Predictions of a model fitted to DFT (not simulated directly).

* Nb<sub>2</sub>RuZn<sub>2</sub> in No. 128: ML-r2SCAN meta-GGA vibrational free energy (100 K) 28.9 meV/atom
* Ag2BeGeSe2S2 in C2: ML-r2SCAN meta-GGA vibrational free energy (100 K) 30.8 meV/atom